Crystal, Space group, Theory, "ε″ (interband, 0.75 eV)"
Ba3Ag3In8, Immm, ML-r²SCAN, 38